Approximate values from a learned model (not simulated directly):

Within ML-r²SCAN, neutral V_Ga in Sc7TlAu4Ga4 (space group P-43m, cubic) (μ_Ga at the Ga-rich limit) is found to have an E_form of 1.94 eV.
Within ML-r2SCAN+U, a neutral O vacancy in CaVSi2O6 (space group C2/c) (O-rich) is found to have an E_form of 6.03 eV.
Neutral V_Se in K4Hg2PoSe (space group R-3m, rhombohedral) (μ_Se at the Se-rich limit) was studied in ML-r2SCAN+rVV10, where its E_form equals 3.90 eV.
Neutral V_In in Ba3Mn2In4SiNi2O13 (space group P-1, triclinic) (μ_In at the In-rich limit) was studied in ML-r²SCAN, where its E_form equals 1.62 eV.
Within ML-r²SCAN, a neutral Te vacancy in Mg2CdTe3 (space group Cc) (Te-rich) is found to have an E_form of 3.20 eV.
Within ML-r²SCAN, neutral V_Sc in ScCuZn11 (space group C2/m, monoclinic) (μ_Sc at the Sc-rich limit) is found to have an E_form of 3.04 eV.
Within ML-r²SCAN, a neutral Tl vacancy in TlScZr2Se6 (space group P-31m) (Tl-rich) is found to have an E_form of 1.33 eV.
Within ML-r2SCAN+rVV10, neutral V_O in Ca4Nb2O9 (space group Pbcn, orthorhombic) (μ_O at the O-rich limit) is found to have an E_form of 6.34 eV.
Within ML-r²SCAN, neutral V_Ag in Ag2Th(PO4)2 (space group C2/c, monoclinic) (μ_Ag at the Ag-rich limit) is found to have an E_form of 1.07 eV.
Neutral V_Fe in Sc2FeRe3 (space group R-3m, rhombohedral) (μ_Fe at the Fe-rich limit) was studied in ML-r²SCAN, where its E_form equals 2.39 eV.
Neutral V_Sn in ZrSn2O6 (space group R-3m, rhombohedral) (μ_Sn at the Sn-rich limit) was studied in ML-r2SCAN+rVV10, where its E_form equals 11.47 eV.
A neutral O vacancy in AsSbO5 (space group P41212) (O-rich) was studied in ML-r²SCAN, where its E_form equals 2.51 eV.
A neutral O vacancy in Cu2CrO5 (space group C2/c) (O-rich) was studied in ML-r2SCAN+U, where its E_form equals 1.69 eV.
Within ML-r²SCAN, a neutral Ge vacancy in Ge3MoN4 (space group Pmn21) (Ge-rich) is found to have an E_form of 0.83 eV.
Within ML-r2SCAN+rVV10, neutral V_Se in NiTa4Se8 (space group P63/mmc, hexagonal) (μ_Se at the Se-rich limit) is found to have an E_form of 3.29 eV.
Within ML-r2SCAN+U, neutral V_O in CaTi4O9 (space group P4/n, tetragonal) (μ_O at the O-rich limit) is found to have an E_form of 5.21 eV.